These calculated values have been blurred a little, so none is exact

## 4H-SiC, gallium on the silicon site next to nitrogen at a carbon site
approximate HSE06 results
binding energy when E_F lies at the valence band's top: 0.85 eV

## monoclinic ZrO2 (P21/c), F interstitial next to the Hf-on-Zr substitution
approximate HSE06 results
remark: Hf_Zr–F_i(+1) can rearrange into a lower defect; Hf_Zr–F_i can rearrange into a lower defect; F_i(+1) can rearrange into a lower defect; F_i can rearrange into a lower defect
binding energy of the pair in charge state +1: -0.15 eV

## alpha-SnO (P4/nmm), Na on the Sn site beside an In atom occupying a Sn site
approximate HSE06 results
binding energy (positive if they attract) (between neutral defects): 0.04 eV

## rhombohedral LaAlO3, N_O-N_O pair
approximate HSE06 results
binding energy (positive if they attract) (N_O(0) + N_O(+1) → N_O–N_O(+1)): 2.47 eV

## quartz (SiO2) (P3221), nearest-neighbour configuration of substitutional C on the O site and K at an interstitial site
approximate HSE06 results
binding energy (positive if they attract) (C_O(0) + K_i(+1) → C_O–K_i(+1)): 0.16 eV

## zinc-blende ZnSe, vacancy of Se next to a vacancy of Zn
approximate HSE06 results
binding energy (positive if they attract) (v_Se(+2) + v_Zn(-1) → v_Se–v_Zn(+1)): 1.51 eV

## alpha-quartz GeO2 (P3121), N_O-Y_Ge complex
approximate HSE06 results
remark: N_O–Y_Ge can rearrange into a lower defect; the host may rearrange around N_O–Y_Ge(+1); Y_Ge can rearrange into a lower defect
binding energy (Fermi level at mid-gap): 0.58 eV

## wurtzite GaN (P63mc), B replacing a Ga atom paired with substitutional Sc on the Ga sublattice
approximate HSE06 results
Fermi-level-dependent binding energy at the valence band's top: 0.54 eV

## zinc-blende AlAs (F-43m), Si_Al-H_i complex
approximate HSE06 results
pair binding energy (Si_Al(+1) + H_i(+1) → Si_Al–H_i(+2)): -0.52 eV

## HfO2 (Pca21), Y_Hf-H_i pair
approximate HSE06 results
binding energy with the Fermi level at the conduction band's bottom: 0.15 eV

## zinc-blende GaP, O-on-P substitution directly beside Si substituting for Ga
approximate HSE06 results
energy gain upon O_P(-1) + Si_Ga(+1) → O_P–Si_Ga(0): 0.81 eV

## zinc-blende GaAs (F-43m), Be-on-Ga substitution and the Be_Ga substitutional defect on neighbouring sites
approximate HSE06 results
binding energy with the Fermi level at the conduction band's bottom: 0.28 eV

## β-Ga2O3, C on O's site next to Si on Ga's site
approximate HSE06 results
binding energy (positive if they attract) (between neutral defects): 0.88 eV

## diamond cubic Si (Fd-3m), complex of Al occupying one Si site and the Au_Si substitutional defect at nearest-neighbour separation
approximate HSE06 results
binding energy of the complex formed via Al_Si(-1) + Au_Si(+1) + h⁺ → Al_Si–Au_Si(+1): 1.36 eV

## bixbyite Sc2O3, Si on Sc's site next to a vacancy of Sc
approximate HSE06 results
remark: the host may rearrange around Si_Sc–v_Sc(+1)
pair binding energy (Si_Sc(+1) + v_Sc(0) → Si_Sc–v_Sc(+1)): 1.41 eV

## hafnon, HfSiO4, H_i interstitial beside a vacant Si site
approximate HSE06 results
remark: the host may rearrange around v_Si–H_i(0); v_Si can rearrange into a lower defect
defect-pair binding energy for v_Si(-1) + H_i(+1) → v_Si–H_i(0): 2.86 eV

## wurtzite AlN, nearest-neighbor pair of a H atom at an interstitial site and a Zr_Al substitution
approximate HSE06 results
binding energy of the complex formed via Zr_Al(+1) + H_i(+1) → Zr_Al–H_i(+2): -0.38 eV

## α-Al2O3, F_O substitutional defect next to one Zr atom in place of a host Al atom
approximate HSE06 results
binding energy of the pair in charge state -2: 2.53 eV

## cubic diamond (C), C monovacancy immediately neighbouring the N-on-C substitution
approximate HSE06 results
energy lowering upon pairing, N_C(+1) + v_C(-1) → N_C–v_C(0): 3.28 eV

## cuprite Cu2O, substitutional Cl on the O site with a single Zn atom replacing Cu as its nearest neighbour
approximate HSE06 results
remark: the host may rearrange around Cl_O(-1)
energy lowering upon pairing, Cl_O(-1) + Zn_Cu(+1) → Cl_O–Zn_Cu(0): 0.95 eV

## zinc-blende InP, Mg on the In sublattice directly beside the Cd_In substitutional defect
approximate HSE06 results
binding energy (positive if they attract) (Cd_In(-1) + Mg_In(-1) + h⁺ → Cd_In–Mg_In(-1)): 0.06 eV

## 2H-MoS2, single N atom replacing S directly beside one N atom in place of a host S atom
approximate HSE06 results
binding energy, neutral complex from neutral partners: 0.47 eV

## A-type La2O3, single Zr atom replacing La and a vacant La site on neighbouring sites
approximate HSE06 results
remark: the host may rearrange around Zr_La–v_La(0); a level of Zr_La(0) may be missing; the host may rearrange around v_La(0)
binding energy (positive if they attract) (between neutral defects): 5.55 eV